Surrogate-model predictions

tetragonal YB₄(100) deposited on rhombohedral NaHoS₂(0001) by surrogate r2SCAN+rVV10 (remark: this method failed a lab check: work of separation) → work per unit area to separate the interface into two free surfaces 1.79 J m-2
hexagonal Ho(0001) deposited on α-Ti₂Se(110) by surrogate r2SCAN+rVV10 → work per unit area to separate the interface into two free surfaces 2.95 J m-2
cubic FeNi₃(110) deposited on hexagonal Tc(101̄1) by surrogate r2SCAN+rVV10 → work per unit area to separate the interface into two free surfaces 5.4 J m-2
β′-TaRu(101) deposited on orthorhombic AuSn₄(010) by surrogate r2SCAN+rVV10 → work per unit area to separate the interface into two free surfaces 2.59 J m-2
cubic ZrIr₃(110) deposited on cubic Fe(110) by surrogate r2SCAN+rVV10 → work per unit area to separate the interface into two free surfaces 5.05 J m-2
cubic ZrRh₃(100) deposited on rhombohedral LaCuO₃(011̄2) by surrogate r2SCAN+rVV10 → work per unit area to separate the interface into two free surfaces 6.16 J m-2
trigonal Ag₂F(011̄1) deposited on orthorhombic V₃B₄(110) by surrogate r2SCAN+rVV10 → work per unit area to separate the interface into two free surfaces 2.37 J m-2
Pnma TiB(001) on Fm-3m CoO(100) by surrogate r2SCAN+rVV10 (remark: this method failed a lab check: work of separation) → work per unit area to separate the interface into two free surfaces 2.9 J m-2
tetragonal Ta₂B(101) deposited on hexagonal Tc(101̄0) by surrogate r2SCAN+rVV10 → work per unit area to separate the interface into two free surfaces 5.15 J m-2
Pnma Ir3Si4(100) on Pm-3m ScRh3(110) by surrogate r2SCAN+rVV10 → work per unit area to separate the interface into two free surfaces 4.99 J m-2
LaScO₃(010)–CuPd(110) interface by surrogate r2SCAN+rVV10 (remark: this method failed a lab check: a work of adhesion's change between two substrates) → reversible work per unit area to separate the interface into two free surfaces 1.37 J m-2
hexagonal LiO(101̄2) deposited on hexagonal MoTe₂(0001) by surrogate r2SCAN+rVV10 → work per unit area to separate the interface into two free surfaces 0.38 J m-2
cubic TiIr₃(111) deposited on cubic SrPd₂(111) by surrogate r2SCAN+rVV10 → work per unit area to separate the interface into two free surfaces 3 J m-2
anti-Ruddlesden-Popper Ca₄P₂O(001) deposited on PbFCl-type BaHCl(001) by surrogate r2SCAN+rVV10 → work per unit area to separate the interface into two free surfaces 0.74 J m-2
rhombohedral SmSI(0001) deposited on tetragonal BaWO₄(001) by surrogate r2SCAN+rVV10 → work per unit area to separate the interface into two free surfaces 0.25 J m-2
cubic RuAl(111) deposited on rhombohedral BiI₃(011̄2) by surrogate r2SCAN+rVV10 (remark: this method failed a lab check: work of separation) → work per unit area to separate the interface into two free surfaces 2.29 J m-2